Output of a DFT surrogate for known or invented materials:

Compound; Symmetry; Functional; Remark; Result
Sc4WO5; I4; ML-r2SCAN meta-GGA; -; net magnetization 0.000 μB/atom
Nb4Ta5Si; C2/m; ML-r2SCAN meta-GGA; -; reflectance at 450 nm 49.9 %
MgCu2 on top of InAlAs2(110); -; ML-r2SCAN with HSE06 band edges; this method failed a lab check; p-type Schottky barrier 0.88 eV
Gd2CsF7; Cmmm; ML-r2SCAN shifted to the HSE06 gap; -; refractive index n in the crystallographic c direction at λ = 589 nm 1.48
Ir(111) on Ti-ended Ti3SiC2(0001) (312 MAX structure); -; ML-r2SCAN+rVV10; -; interfacial distance 2.23 angstrom
He3SbAsPt; P2_13; ML-r2SCAN+SOC; -; spin-splitting energy ΔE (VB) 48.27 meV
YLa3Fr4S8; R-3m; ML-r2SCAN+rVV10; -; calculated density 5.27 g/cc
Cr4AlSi3; P4/mmm; ML-r2SCAN meta-GGA; -; vm 5.42 km s⁻¹
ZrGa2Ge3; Immm; ML-r2SCAN meta-GGA; -; E_coh 4.01 eV per atom
Ag2PtY3; Cmmm; ML-r2SCAN meta-GGA; -; LSPR quality factor −ε′/ε″ (λ = 633 nm) 0.59
Sr4N5; I4/m; ML-r2SCAN+rVV10; -; F_vib(200 K) 35.6 meV per atom
Ti4Au5C3; P63/mmc; ML-r2SCAN meta-GGA; -; modulus of elasticity 183 GPa
HgMgSe2O8; P2_1/c; ML-r2SCAN and HSE06; -; electronic polarizability 15.8 Å³ per formula unit
Au9ZnAl3La2Ca; I-4; ML-r2SCAN meta-GGA; -; elastic stiffness constant C13 75 GPa
Nb2NaRbTe3S3; Cmcm; ML-r2SCAN meta-GGA; -; reflectance at 633 nm 34.2 %
C9Li19NO7; P1; ML-HSE06 hybrid DFT; -; estimated Eg^SOC 2.31 eV